Surrogate-model predictions

[surrogate r2SCAN+rVV10] technetium (10-10) [P63/mmc] deposited on germanium telluride (100) [Fm-3m] (remark: this method failed a lab check: work of separation): work of separation per unit area = 2.64 J/m^2
[surrogate r2SCAN+rVV10] Ta5N6 (10-10) [P63/mcm] deposited on cobalt disilicide (110) [Fm-3m]: work of separation per unit area = 3.34 J/m^2
[surrogate r2SCAN+rVV10] Fm-3m CrN(100) on Pnma YF3(010): work of separation per unit area = 0.61 J/m^2
[surrogate r2SCAN+rVV10] scandium monosilicide (010) [Cmcm] deposited on xenon tetrafluoride (10-2) [P21/c] (remark: this method failed a lab check: work of separation): work of separation per unit area = 8.03 J/m^2
[surrogate r2SCAN+rVV10] niobium pentoxide (100) [C2/c] deposited on dicalcium silicate (010) [Pnma]: work of separation per unit area = 1.58 J/m^2
[surrogate r2SCAN+rVV10] Cu6Sn5 (100) [C2/c] deposited on Nb5Se4 (100) [I4/m]: work of separation per unit area = 0.83 J/m^2
[surrogate r2SCAN+rVV10] P63/mmc Co(10-10) on Fm-3m Pt(100): work of separation per unit area = 4.31 J/m^2
[surrogate r2SCAN+rVV10] gallium (111) [Cmce] deposited on Nb3Pt (110) [Pm-3n]: work of separation per unit area = 3.95 J/m^2
[surrogate r2SCAN+rVV10] cadmium (0001) [P63/mmc] deposited on pentatitanium trisilicide (0001) [P63/mcm]: work of separation per unit area = 2.04 J/m^2
[surrogate r2SCAN+rVV10] gold (110) [Fm-3m] deposited on TmMg (100) [Pm-3m]: work of separation per unit area = 3.79 J/m^2
[surrogate r2SCAN+rVV10] tantalum disilicide (10-11) [P6422] deposited on molybdenum monocarbide (10-10) [P-6m2]: work of separation per unit area = 4.36 J/m^2
[surrogate r2SCAN+rVV10] hafnium digermanide (010) [Cmcm] deposited on Ti6O (10-10) [P-31c]: work of separation per unit area = 3.63 J/m^2
[surrogate r2SCAN+rVV10] hafnium triselenide (001) [P21/m] deposited on AlInN2 (100) [Pmc21] [wurtzite (11-20)]: work of separation per unit area = 0.49 J/m^2
[surrogate r2SCAN+rVV10] YMg (100) [Pm-3m] deposited on molybdenum disulfide (0001) [P63/mmc] (remark: this method failed a lab check: work of separation): work of separation per unit area = 1.75 J/m^2
[surrogate r2SCAN+rVV10] Pbcn W2C(111) on Fm-3m NaI(110) (remark: this method failed a lab check: work of separation): work of separation per unit area = 0.9 J/m^2
[surrogate r2SCAN+rVV10] film of CuPd (110) on Sn-terminated titanium tin carbide (0001) (remark: this method has passed no lab check, and failed one on pairs that react): interface separation energy = 2.98 J/m^2
[surrogate r2SCAN+rVV10] copper(I) sulfide (101) [P43212] deposited on beryllium telluride (110) [F-43m]: work of separation per unit area = 0.48 J/m^2
[surrogate r2SCAN+rVV10] lanthanum (0001) [P63/mmc] deposited on tin disulfide (0001) [P-3m1] (remark: this method failed a lab check: work of separation): work of separation per unit area = 2.98 J/m^2
[surrogate r2SCAN+rVV10] iron trigallide (101) [P42/mnm] deposited on zinc orthostannate (010) [Imma] [spinel (110)]: work of separation per unit area = 3.13 J/m^2
[surrogate r2SCAN+rVV10] Fd-3m YRh2(110) on P63/mmc Zr(10-10): work of separation per unit area = 4.28 J/m^2
[surrogate r2SCAN+rVV10] Ir3Si4 (100) [Pnma] deposited on calcium hydride bromide (001) [P4/nmm] (remark: this method failed a lab check: work of separation): work of separation per unit area = 0.29 J/m^2
[surrogate r2SCAN+rVV10] aluminum niobate (001) [C2/m] deposited on lanthanum oxytelluride (101) [I4/mmm]: work of separation per unit area = 0.62 J/m^2
[surrogate r2SCAN+rVV10] LaZn (110) [Pm-3m] deposited on boron subarsenide (10-11) [R-3m] (remark: this method failed a lab check: work of separation): work of separation per unit area = 3.04 J/m^2
[surrogate r2SCAN+rVV10] CuMnAs (100) [P4/nmm] deposited on TiIr3 (100) [Pm-3m]: work of separation per unit area = 4.12 J/m^2